Rough figures, taken from calculations and perturbed at random

## 4H-CSi, complex formed by a F-for-C substitution and a Sc-for-Si substitution
approximate DFT-HSE06 results
binding energy (positive if they attract) (Fermi level at mid-gap): 2.04 eV

## GaN, complex formed by a Si-for-Ga substitution and H at an interstitial site
approximate DFT-HSE06 results
binding energy (positive if they attract) (Fermi level at the valence band's top): -0.08 eV

## HfZrO4 in Pc, C on O's site next to Y on Hf's site, an ordered alloy
approximate DFT-HSE06 results
binding energy (positive if they attract) (C_O(-1) + Y_Hf(-1) → C_O–Y_Hf(-2)): -0.17 eV

## sapphire (Al2O3), complex formed by a Zr-for-Al substitution and a Zr-for-Al substitution
approximate DFT-HSE06 results
binding energy (positive if they attract) (Zr_Al(0) + Zr_Al(0) → Zr_Al–Zr_Al(0)): 1.67 eV

## CuAu-I ordered As2GaIn in P-4m2, complex formed by a missing As atom and a missing Ga atom, chemically ordered alloy
approximate DFT-HSE06 results
remark: v_Ga can rearrange into a lower defect
binding energy (positive if they attract) (between neutral defects): 2.36 eV

## ZrSiO4 in I41/amd, F on O's site next to La on Zr's site
approximate DFT-HSE06 results
binding energy (positive if they attract) (F_O(+1) + La_Zr(0) → F_O–La_Zr(+1)): 0.01 eV

## GaInO4Zn in P2/m, complex formed by an Al-for-Zn substitution and a Si-for-Ga substitution, chemically ordered alloy
approximate DFT-HSE06 results
binding energy (positive if they attract) (between neutral defects): -0.14 eV

## TeZn, complex formed by a N-for-Te substitution and a missing Zn atom
approximate DFT-HSE06 results
remark: N_Te–v_Zn can rearrange into a lower defect
binding energy (positive if they attract) (N_Te(-1) + v_Zn(-2) → N_Te–v_Zn(-3)): -1.29 eV

## monoclinic HfO2, complex formed by a Ca-for-Hf substitution and a Si-for-Hf substitution
approximate DFT-HSE06 results
remark: some electrons of Ca_Hf–Si_Hf(-4) may be the host's own; Ca_Hf–Si_Hf(-4) may not be converged; some electrons of Si_Hf(-2) may be the host's own
binding energy (positive if they attract) (Fermi level at the conduction band's bottom): -0.51 eV

## diamond cubic Si in Fd-3m, C on Si's site next to Sn on Si's site
approximate DFT-HSE06 results
binding energy (positive if they attract) (C_Si(0) + Sn_Si(0) → C_Si–Sn_Si(0)): 0.55 eV

## sinoite (N2OSi2), complex formed by an Al-for-Si substitution and antisite O on the N sublattice
approximate DFT-HSE06 results
binding energy (positive if they attract) (Fermi level at the valence band's top): 0.8 eV

## hexagonal La2O3 in P-3m1, complex formed by a Ge-for-La substitution and a Hf-for-La substitution
approximate DFT-HSE06 results
remark: the host may rearrange around Ge_La–Hf_La(0)
binding energy (positive if they attract) (Ge_La(-1) + Hf_La(+1) → Ge_La–Hf_La(0)): 0.15 eV

## rhombohedral AlLaO3 in R-3c, complex formed by a Hf-for-Al substitution and a missing O atom
approximate DFT-HSE06 results
binding energy (positive if they attract) (Hf_Al(+1) + v_O(+2) → Hf_Al–v_O(+3)): -0.9 eV

## beta-Si3N4 in P63/m, C on N's site next to O on N's site
approximate DFT-HSE06 results
remark: C_N–O_N(-2) has rearranged away from the named sites; the host may rearrange around C_N–O_N(-2); the host may rearrange around O_N(-1)
binding energy (positive if they attract) (C_N(-1) + O_N(-1) → C_N–O_N(-2)): -0.54 eV

## zinc-blende GaAs in F-43m, Si on Ga's site next to interstitial H
approximate DFT-HSE06 results
binding energy (positive if they attract) (Si_Ga(+1) + H_i(-1) → Si_Ga–H_i(0)): 1.07 eV

## 2H-MoS2, complex formed by a N-for-S substitution and a Ti-for-Mo substitution
approximate DFT-HSE06 results
binding energy (positive if they attract) (between neutral defects): 0.59 eV

## OZn, complex formed by a Ga-for-Zn substitution and a missing O atom
approximate DFT-HSE06 results
binding energy (positive if they attract) (between neutral defects): -0.54 eV

## α-BeO, complex formed by a F-for-O substitution and a Li-for-Be substitution
approximate DFT-HSE06 results
binding energy (positive if they attract) (F_O(+1) + Li_Be(-1) → F_O–Li_Be(0)): 1.14 eV

## c-BN, complex formed by a Si-for-B substitution and a missing B atom
approximate DFT-HSE06 results
binding energy (positive if they attract) (Fermi level at the valence band's top): 0.29 eV

## monoclinic ZrO2 in P21/c, C on O's site next to Ga on Zr's site
approximate DFT-HSE06 results
remark: the host may rearrange around C_O(+4)
binding energy (positive if they attract) (C_O(+4) + Ga_Zr(-1) → C_O–Ga_Zr(+3)): 3.48 eV

## α-quartz O2Si in P3_221, complex formed by a C-for-Si substitution and a N-for-O substitution
approximate DFT-HSE06 results
binding energy (positive if they attract) (between neutral defects): 0.96 eV

## AlN, complex formed by a B-for-Al substitution and a Zr-for-Al substitution
approximate DFT-HSE06 results
remark: some electrons of B_Al–Zr_Al(-2) may be the host's own
binding energy (positive if they attract) (B_Al(0) + Zr_Al(-1) + e⁻ → B_Al–Zr_Al(-2)): 0.76 eV

## Ge, complex formed by As at a substitutional site and Sb at a substitutional site
approximate DFT-HSE06 results
binding energy (positive if they attract) (As_Ge(+1) + Sb_Ge(+1) → As_Ge–Sb_Ge(+2)): -0.79 eV

## rutile SnO2 in P42/mnm, Al on Sn's site next to Ga on Sn's site
approximate DFT-HSE06 results
remark: the host may rearrange around Al_Sn–Ga_Sn(0)
binding energy (positive if they attract) (between neutral defects): 0.38 eV

## bixbyite O3Sc2, complex formed by a F-for-O substitution and a F-for-O substitution
approximate DFT-HSE06 results
binding energy (positive if they attract) (F_O(-1) + F_O(0) → F_O–F_O(-1)): 0.42 eV